Estimates, from a fitted model

For each compound: ML-estimated melting point [K]; ML-estimated bulk modulus [GPa]; ML-estimated volume per atom [Å³ per atom]
Ce6Ru2Al: 942 46 26.4
K3Co2Tc3Pd2O16: 1028 37 15.20
NaGaSeS: 1050 34 23.7
Ru3Bi2: 1396 130 18.62
Au1.64Se1.36 (#225): 792 36 23.0
Co3B0.9N0.1O0.396: 1443 220 9.64
La2Al17: 1280 74 19.17
Sr7Li4O12: 1644 90 13.84
ScI3: 1009 14 38.3
SeZr: 2230 120 19.92
AsOF3: 352 14 14.13
OsGe2 (Pnnm): 1590 190 15.59
La2YFeS6 (#62): 1672 74 22.1
Zr3RuSi3: 2373 160 16.85
K6SeBr4: 1018 15 36.5
Eu3Ag2Se4: 1488 51 26.0
VRu2: 1963 260 13.66
SnPt3S8: 1206 55 19.20
Ag4ZrF8: 839 54 14.48
Nd26Re8S9: 1493 69 26.1
Eu0.86Ba0.14O: 2187 100 17.55
Mg3InTeI7: 810 16 37.6
CeC: 2133 90 18.91
K0.7Cs0.3Cl: 955 17 33.8